Estimates, from a fitted model

Columns: ML-estimated heat of formation [eV atom⁻¹]; ML-estimated linear thermal expansion coefficient [10⁻⁶/K]
lanthanum digermanide (LaGe$_2$) = -0.71 15
Cs5TeCl9 = -1.77 41
Mg$_4$C$_3$ = 0.00 11
LaIn$_2$ = -0.58 15
Rb$_6$InTe$_4$Br = -1.23 30
Co$_2$SbGa = -0.20 12
Rb$_4$Ba$_3$Re$_2$Cl$_{18}$ = -2.02 28
rhombohedral strontium hexafluorotitanate (SrTiF$_6$) [R-3m] = -3.85 15
Ag$_3$BiS$_3$ = -0.21 16
CsCl3 = -1.22 49
Er$_2$Zn$_3$Te$_6$ = -0.99 13
hexagonal Hf$_5$Pb$_3$ [P6$_3$/mcm] = -0.37 11
PCl$_3$F$_6$ = -1.61 35
V2S2O3 = -1.79 14
V2.85Cr0.15Ge [Pm-3n] = -0.35 10
Cd$_3$Se$_2$Br$_2$ = -0.84 18